Approximate values: calculated results with some random noise added.

The segregation energy relative to the bulk that approximate HSE06 (VASP, unrelaxed, k points: 2, spin orbit: False) assigns to Sn for Si in the film (site 1, with 4 Ti and 3 Ge as neighbours) at a contact of amorphous Ti0.62(Si,Ge)0.38 on Si0.5Ge0.5, sample 3 is 0.26 eV.
For a N_O-F_O pair in rhombohedral LaAlO3 (#167) (remark: the host may rearrange around F_O–N_O(+3)), the (3+/4+) transition level above the valence band expected from approximate r2SCAN is about -0.34 eV.
The (0/+) donor level above the valence band obtained with approximate PBE0 for a Ti_Hf-Ga_Hf pair in monoclinic HfZrO4 (#7, atomically ordered alloy) (remark: the host may rearrange around Ga_Hf–Ti_Hf(+1)) is 0.71 eV.
For a system consisting of a Si_Ga-S_As pair in CuAu-I ordered InGaAs2 (atomically ordered alloy), the approximate HSE06 complex binding energy (neutral pair from neutral constituents, isolated defects minus complex) is -1.13 eV.
The value we adopt for the approximate r2SCAN intergranular segregation free energy of F-doped Ru at 650 K is about -1.57 eV.
Here the (-/+) transition level above the valence band for Zr on Si's site next to interstitial K in α-quartz SiO2 (P3221) (remark: the host may rearrange around Zr_Si–K_i(-1); Zr_Si–K_i(-1) may not be converged) is given by approximate r2SCAN as about 5.0 eV.
With the approximate r2SCAN+rVV10 with HSE06 band edges functional, the Schottky barrier Φn for a HfGe2(010) (Cmcm)/La2TiO5(001) (Pnma) Schottky contact (remark: this method failed a lab check: a barrier's change between two metals on one substrate) works out to 0.87 eV.
Property: ideal work of separation with unrelaxed surfaces; system: largely disordered Ni3Hf on amorphous ZrO2 with 2 O/nm² between them (remark: a learned potential made the glass); approximate r2SCAN value: about 4.4 J m⁻².
In the case of a F_i-F_i pair in baddeleyite (ZrO2) (remark: F_i can rearrange into a lower defect), the complex binding energy ((F_i-F_i)²⁻ from F_i⁻ + F_i⁻, isolated defects minus complex) from approximate PBE0 is -0.29 eV.
For a 2-fold supercell of the Σ11(113) copper grain boundary with one atom removed from the small-volume site, the segregation energy per point defect expected from approximate r2SCAN (Ansatz, on a learned potential's structure, mesh ang: 45) is 0.3 eV.
For a H_i-Va_O pair in rutile SnO2 (#136) (remark: the atom fills the vacancy), approximate PBE0 gives the (+/3+) transition level above the valence band as about 1.6 eV.
Our approximate HSE06 estimate of the metastable (3+/4+) transition level above the valence band for a Va_O-C_O pair in monoclinic HfZrO4 (#7, atomically ordered alloy) is 2.7 eV.
Our approximate r2SCAN estimate of the ideal work of separation with unrelaxed surfaces for crystalline Ir on amorphous HfSiO4 with 4.5 O/nm² between them (remark: a learned potential made the glass) is about 1.17 J m⁻².
